compound  space group  functional  result
monoclinic Zn₃Ga₁₂Fe₆Te₁₂Se₂  Cm  ML-DFT (r2SCAN)  Young modulus 60 GPa
monoclinic Hf₂Zr₃Cu₅Rh₁₀  P2₁  ML-DFT (r2SCAN)  spin polarization P of the electric current 1 %
MgNi6Al5  Immm  ML-DFT (r2SCAN)  450 nm reflectance 43.0 %
rhombohedral SrHf(BO₃)₂  R3̄m  ML-r2SCAN+rVV10  S-wave velocity VS 3.04 km s⁻¹